# Learned estimates of DFT results for possibly hypothetical materials

[ML-r2SCAN+rVV10] amorphous Pb36Al35Zr29 oxide (remark: a learned potential made the glass): ΔEf = -2.8 eV per atom